Machine-learning estimates, not calculations

At the estimated HSE06 level, a Nb substitutional on Ga paired with a Cl interstitial in GaN shows a complex binding energy for neutral pair from neutral constituents (energy cost of separating the pair) of 1.36 eV.

According to ML-estimated HSE06, a Mg substitutional on Si paired with a Sn substitutional on Ge in zinc-blende GeSi (an ordered alloy) has a complex binding energy for $\mathrm{Mg_{Si}}^{2-}$ + $\mathrm{Sn_{Ge}}^{0}$ -> ($\mathrm{Mg_{Si}}$–$\mathrm{Sn_{Ge}}$)$^{2-}$ (energy cost of separating the pair) of -0.02 eV.

According to estimated HSE06, a W substitutional on Sc paired with an O monovacancy in cubic O$_3$Sc$_2$ (#206) has a complex binding energy for Fermi level in the middle of the gap (energy cost of separating the pair) of -0.45 eV.

At the surrogate HSE06 level, an Al substitutional on C paired with a B substitutional on Si in β-CSi shows a complex binding energy for $\mathrm{Al_{C}}^{1+}$ + $\mathrm{B_{Si}}^{1-}$ -> ($\mathrm{Al_{C}}$–$\mathrm{B_{Si}}$)$^{0}$ (energy cost of separating the pair) of 2.27 eV.

At the estimated HSE06 level, a Be substitutional on In paired with a Sc substitutional on In in bixbyite In$_2$O$_3$ shows a complex binding energy for $\mathrm{Be_{In}}^{0}$ + $\mathrm{Sc_{In}}^{0}$ -> ($\mathrm{Be_{In}}$–$\mathrm{Sc_{In}}$)$^{0}$ (energy cost of separating the pair) of 0.18 eV.

At the ML-HSE06 level, Se on O's site next to interstitial H in α-quartz GeO2 (P3121) shows a complex binding energy for $\mathrm{Se_{O}}^{2+}$ + $\mathrm{H_{i}}^{1+}$ -> ($\mathrm{Se_{O}}$–$\mathrm{H_{i}}$)$^{3+}$ (energy cost of separating the pair) of -1.04 eV.

According to estimated HSE06, a C interstitial paired with a Co interstitial in HfO$_4$Zr (#7) (an ordered alloy) has a complex binding energy for $\mathrm{C_{i}}^{2-}$ + $\mathrm{Co_{i}}^{1+}$ -> ($\mathrm{C_{i}}$–$\mathrm{Co_{i}}$)$^{1-}$ (energy cost of separating the pair) of 1.16 eV.

At the estimated HSE06 level, Sr on Ti's site next to interstitial Ni in rutile TiO2 (P42/mnm) shows a complex binding energy for Fermi level at the host's own trapped hole's level (energy cost of separating the pair) of 0.26 eV.

At the ML-predicted HSE06 level, a Cl substitutional on O paired with a Zn substitutional on Sn in cassiterite (O$_2$Sn) shows a complex binding energy for $\mathrm{Cl_{O}}^{1+}$ + $\mathrm{Zn_{Sn}}^{1-}$ -> ($\mathrm{Cl_{O}}$–$\mathrm{Zn_{Sn}}$)$^{0}$ (energy cost of separating the pair) of 1.81 eV.

At the ML-estimated HSE06 level, Al on O's site next to interstitial Cl in rhombohedral LaAlO3 (R-3c) shows a complex binding energy for $\mathrm{Al_{O}}^{1+}$ + $\mathrm{Cl_{i}}^{1-}$ -> ($\mathrm{Al_{O}}$–$\mathrm{Cl_{i}}$)$^{0}$ (energy cost of separating the pair) of 1.62 eV.

According to ML-estimated HSE06, a Sn substitutional on Ga paired with a Zr substitutional on Ga in GaInO$_4$Zn (#10) (an ordered alloy) has a complex binding energy for $\mathrm{Sn_{Ga}}^{1+}$ + $\mathrm{Zr_{Ga}}^{1+}$ -> ($\mathrm{Sn_{Ga}}$–$\mathrm{Zr_{Ga}}$)$^{2+}$ (energy cost of separating the pair) of -0.27 eV.

At the surrogate HSE06 level, interstitial F next to interstitial F in wurtzite ZnO (P63mc) shows a complex binding energy for $\mathrm{F_{i}}^{0}$ + $\mathrm{F_{i}}^{1+}$ -> ($\mathrm{F_{i}}$–$\mathrm{F_{i}}$)$^{1+}$ (energy cost of separating the pair) of 1.61 eV.

According to estimated HSE06, a Si substitutional on Al paired with an O interstitial in AlN has a complex binding energy for neutral pair from neutral constituents (energy cost of separating the pair) of 2.61 eV.

At the ML-estimated HSE06 level, a Na substitutional on Cu paired with a Li interstitial in cuprite Cu$_2$O shows a complex binding energy for $\mathrm{Na_{Cu}}^{0}$ + $\mathrm{Li_{i}}^{1+}$ -> ($\mathrm{Na_{Cu}}$–$\mathrm{Li_{i}}$)$^{1+}$ (energy cost of separating the pair) of 0.14 eV.

At the ML-estimated HSE06 level, a N substitutional on O paired with an O-on-Si antisite in α-quartz O$_2$Si shows a complex binding energy for $\mathrm{N_{O}}^{0}$ + $\mathrm{O_{Si}}^{0}$ -> ($\mathrm{N_{O}}$–$\mathrm{O_{Si}}$)$^{0}$ (energy cost of separating the pair) of 2.98 eV.

According to ML-predicted HSE06, a vacancy of W next to interstitial Cu in 2H-WS2 (P63/mmc) has a complex binding energy for Fermi level in the middle of the gap (energy cost of separating the pair) of 1.85 eV.

At the estimated HSE06 level, Cl on As's site next to P on Al's site in zinc-blende AlAs (F-43m) shows a complex binding energy for neutral pair from neutral constituents (energy cost of separating the pair) of 1.47 eV.

At the ML-HSE06 level, an Al substitutional on Mo paired with a Hf substitutional on Mo in 2H-MoS$_2$ (#194) shows a complex binding energy for neutral pair from neutral constituents (energy cost of separating the pair) of 0.3 eV.

According to ML-HSE06, a S substitutional on O paired with a W substitutional on Ga in monoclinic Ga$_2$O$_3$ has a complex binding energy for neutral pair from neutral constituents (energy cost of separating the pair) of 0.09 eV.

At the ML-estimated HSE06 level, a substitutional P atom paired with a Co interstitial in Si shows a complex binding energy for Fermi level in the middle of the gap (energy cost of separating the pair) of -0.53 eV.

At the estimated HSE06 level, Zn on Zr's site next to interstitial Zr in monoclinic ZrO2 (P21/c) shows a complex binding energy for Fermi level in the middle of the gap (energy cost of separating the pair) of 3.11 eV.

According to ML-estimated HSE06, a vacancy of O next to interstitial Cr in alpha-SnO (P4/nmm) has a complex binding energy for $\mathrm{V_{O}}^{0}$ + $\mathrm{Cr_{i}}^{2+}$ -> ($\mathrm{V_{O}}$–$\mathrm{Cr_{i}}$)$^{2+}$ (energy cost of separating the pair) of 1 eV.

At the surrogate HSE06 level, an O monovacancy paired with a Be interstitial in m-HfO$_2$ shows a complex binding energy for Fermi level at the host's own trapped hole's level (energy cost of separating the pair) of -0.74 eV.

According to ML-estimated HSE06, a Cl substitutional on O paired with a La substitutional on Zr in zircon (O$_4$SiZr) has a complex binding energy for $\mathrm{Cl_{O}}^{1-}$ + $\mathrm{La_{Zr}}^{1-}$ -> ($\mathrm{Cl_{O}}$–$\mathrm{La_{Zr}}$)$^{2-}$ (energy cost of separating the pair) of 0.05 eV.

According to estimated HSE06, a N substitutional on O paired with a K interstitial in bromellite (BeO) has a complex binding energy for $\mathrm{N_{O}}^{1+}$ + $\mathrm{K_{i}}^{1+}$ -> ($\mathrm{N_{O}}$–$\mathrm{K_{i}}$)$^{2+}$ (energy cost of separating the pair) of -0.57 eV.

At the surrogate HSE06 level, a H interstitial paired with a Na interstitial in beta-N$_4$Si$_3$ shows a complex binding energy for Fermi level at the conduction band minimum (energy cost of separating the pair) of 0.03 eV.

According to ML-predicted HSE06, In on Mg's site next to Zn on Mg's site in MgO (Fm-3m) has a complex binding energy for $\mathrm{In_{Mg}}^{0}$ + $\mathrm{Zn_{Mg}}^{1-}$ -> ($\mathrm{In_{Mg}}$–$\mathrm{Zn_{Mg}}$)$^{1-}$ (energy cost of separating the pair) of 0.38 eV.

At the surrogate HSE06 level, a Sc substitutional on Al paired with an Al monovacancy in α-Al$_2$O$_3$ shows a complex binding energy for $\mathrm{Sc_{Al}}^{0}$ + $\mathrm{V_{Al}}^{1+}$ -> ($\mathrm{Sc_{Al}}$–$\mathrm{V_{Al}}$)$^{1+}$ (energy cost of separating the pair) of 0.44 eV.

According to estimated HSE06, interstitial Be next to interstitial Mn in h-BN (P63/mmc) has a complex binding energy for Fermi level in the middle of the gap (energy cost of separating the pair) of 0.46 eV.

At the ML-HSE06 level, a Te substitutional on As paired with a Ni interstitial in AsGa shows a complex binding energy for $\mathrm{Te_{As}}^{1+}$ + $\mathrm{Ni_{i}}^{0}$ -> ($\mathrm{Te_{As}}$–$\mathrm{Ni_{i}}$)$^{1+}$ (energy cost of separating the pair) of 0.05 eV.

According to estimated HSE06, Sr on Ga's site next to a vacancy of In in CuAu-I ordered InGaAs2 (P-4m2) (an ordered alloy) has a complex binding energy for Fermi level in the middle of the gap (energy cost of separating the pair) of 0.74 eV.

According to ML-estimated HSE06, an O monovacancy paired with a Cu interstitial in tetragonal O$_3$SrTi has a complex binding energy for Fermi level at the conduction band minimum (energy cost of separating the pair) of 0.2 eV.